antimony (R3̄m), dilute Sr impurity by ML-r2SCAN+rVV10 -> solution energy referenced to the solute's elemental chemical potential -1.16 eV
silver gallium indium telluride (Ag₂GaInTe₄) (I4̄), Ag_Ga, at the allowed chemical potentials that minimize its formation energy by ML-r2SCAN+rVV10 with HSE06 band edges (remark: further charges may be stable) -> defect formation energy with E_F halfway between the VBM and CBM 0.68 eV
Ta-Rh-Ir compound Ta₆Rh₅Ir (Immm) by ML-DFT-r2SCAN -> bulk resistivity at room temperature 14.9 μΩ cm
ZnAgBSe₃ (I4̄), (1 1 0) facet, from the bulk band edges by ML-DFT-HSE06 -> VBM depth below vacuum 5.91 eV